Surrogate-model predictions

Calculations on the Mn_i defect and the Cu interstitial on neighbouring sites in HfO2 in Pca21 with estimated HSE06 yield an association energy for Cu_i(+2) + Mn_i(+4) → Cu_i–Mn_i(+6) of -1.11 eV. With ML-predicted HSE06, we obtain for Li replacing a Ga atom next to a Mo_Ga substitution in β-Ga2O3 an energy lowering upon pairing, Li_Ga(-2) + Mo_Ga(0) → Li_Ga–Mo_Ga(-2) of 0.11 eV.